Estimated by a model fitted to DFT

formula	symmetry	case	method	result
4H-SiC	-	C-site As complexed with a native C interstitial (As(C)–C(i))	ML-HSE06	E_bind (As(C)^+ + C(i)^0 → (As(C)–C(i))^+, energy released on pairing) 0.08 eV
monoclinic HfO2	P21/c	F on O's site next to K on Hf's site	ML-estimated HSE06	E_bind (F(O)^+ + K(Hf)^+ → (F(O)–K(Hf))^2+, energy released on pairing) 0.43 eV